Surrogate-model predictions

When Fd-3m HfW2(110) on Pm-3m LaCd(110) is calculated with ML-r²SCAN+rVV10, the work of separation per unit area is 3.25 J/m2.

We ran ML-r²SCAN+rVV10 on the L12 VRh3 (100)/orthorhombic perovskite YScO3 (100) interface (remark: this method failed a lab check: work of separation) and found that its work of separation per unit area is 2.23 J/m2.

When the cubic BAs (111)A/trigonal SrZn2P2 (0001) interface is calculated with ML-r²SCAN+rVV10, the work of separation per unit area is 0.62 J/m2.

When the hexagonal WC (10-11)/Co2Si-type Ni2Ge (100) interface is calculated with ML-r²SCAN+rVV10, the work of separation per unit area is 4.18 J/m2.

When the face-centered cubic Rh (111)/α-CaF2 (111) interface is calculated with ML-r²SCAN+rVV10 (remark: this method failed a lab check: work of separation), the work of separation per unit area is 0.5 J/m2.

We ran ML-r²SCAN+rVV10 on the cubic InSb (110)/cubic perovskite RbCaF3 (100) interface and found that its work of separation per unit area is 0.3 J/m2.

When the tetragonal TiGa3 (001)/kesterite-type Cu2ZnSnS4 (100) interface is calculated with ML-r²SCAN+rVV10 (remark: this method failed a lab check: work of separation), the work of separation per unit area is 1.94 J/m2.

We ran ML-r²SCAN+rVV10 on Fm-3m TiC(100) on Fm-3m NaH(100) (remark: this method failed a lab check: work of separation) and found that its work of separation per unit area is 0.42 J/m2.

We ran ML-r²SCAN+rVV10 on the orthorhombic Ni3B (011)/B2 TbZn (100) interface and found that its work of separation per unit area is 4.13 J/m2.

We ran ML-r²SCAN+rVV10 on Mg (0001) deposited on Ti-terminated Ti2SnC (0001) (211 MAX structure) (remark: this method has passed no lab check, and failed one on pairs that react) and found that its interface separation energy is 2.56 J/m2.

We ran ML-r²SCAN+rVV10 on the orthorhombic MgB7 (001)/trigonal TiS2 (0001) interface and found that its work of separation per unit area is 1.05 J/m2.

When the cubic NiMnSb (110)/orthorhombic RbO (011) interface is calculated with ML-r²SCAN+rVV10 (remark: this method failed a lab check: work of separation), the work of separation per unit area is 0.4 J/m2.

We ran ML-r²SCAN+rVV10 on F-43m BeTe(100) on Fd-3m MgAl2O4(100) and found that its work of separation per unit area is 2.51 J/m2.

When Fm-3m NbN(100) on P6/mmm ScB2(0001) is calculated with ML-r²SCAN+rVV10, the work of separation per unit area is 3.79 J/m2.

When the cubic FeNi3 (100)/CsCl-type TiTc (100) interface is calculated with ML-r²SCAN+rVV10, the work of separation per unit area is 4.85 J/m2.

We ran ML-r²SCAN+rVV10 on the rhombohedral B13C2 (0001)/CsCl-type PrMg (111) interface and found that its work of separation per unit area is 4.44 J/m2.

We ran ML-r²SCAN+rVV10 on P4/mmm MnAl(001) on P63/mmc Cr2AlC(0001) and found that its work of separation per unit area is 5.18 J/m2.

We ran ML-r²SCAN+rVV10 on the body-centered cubic K (110)/orthorhombic AgCuS (010) interface (remark: this method failed a lab check: work of separation) and found that its work of separation per unit area is 1.11 J/m2.

When the hexagonal V2AlC (0001)/hexagonal MoC (11-20) interface is calculated with ML-r²SCAN+rVV10, the work of separation per unit area is 5.88 J/m2.

When the orthorhombic MoGe2 (100)/cubic ZnTe (100) interface is calculated with ML-r²SCAN+rVV10 (remark: this method failed a lab check: work of separation), the work of separation per unit area is 0.97 J/m2.

We ran ML-r²SCAN+rVV10 on P4/nmm ZrS(001) on Pm-3m AuZn(100) and found that its work of separation per unit area is 0.98 J/m2.

When the orthorhombic ScGe (010)/NaCl-type HgPo (100) interface is calculated with ML-r²SCAN+rVV10, the work of separation per unit area is 1.44 J/m2.

We ran ML-r²SCAN+rVV10 on the L12 ThRh3 (111)/cubic CoAl2O4 (111) interface (remark: this method failed a lab check: work of separation) and found that its work of separation per unit area is 2.47 J/m2.

We ran ML-r²SCAN+rVV10 on C2/m TiO(001) on Fm-3m Al(111) and found that its work of separation per unit area is 1.92 J/m2.